Surrogate-model predictions

With surrogate HSE, we obtain for an Y substitutional on Hf paired with interstitial K in o-HfO2 [Pca21] a binding energy Eb (positive means attraction) for Fermi energy at mid-gap of 0.3 eV.
Calculations on a Pt substitutional on Si paired with a vanadium substitutional on Si in 4H-SiC [P63mc] with ML-predicted HSE (remark: shallow levels aren't counted) yield a trap level Et − Ev (0/+) of 0.84 eV.
With estimated HSE, we obtain for a Zr substitutional on Al paired with interstitial F in alpha-Al2O3 [R-3c] (remark: shallow levels aren't counted) a trap level Et − Ev (2-/-) of 7.71 eV.